# Learned estimates of DFT results for materials that may not exist (not first-principles results)

Q: What does ML-HSE06 give for C14H13Cl2BO2Mo (space group P-1, triclinic)?
A: The estimated electronic band gap is 3.1 eV.

Task: estimate the ML-HSE06 with spin–orbit coupling result for In0.3125Al0.5Ga0.1875As/AlSb on In0.125Al0.875Sb(001) (remark: this method failed a lab check).
Answer: E_v(In0.3125Al0.5Ga0.1875As) - E_v(AlSb) -0.1 eV

Task: estimate the ML-r²SCAN+rVV10 result for Ba3Sc3TlO3 (space group P4/mmm).
Answer: heat of formation -2.0 eV per atom

Task: estimate the ML-HSE06, on the structure from r²SCANh result for Gd3Y3In2S12 (space group Pnnm).
Answer: HSE06 electronic dielectric constant 6.7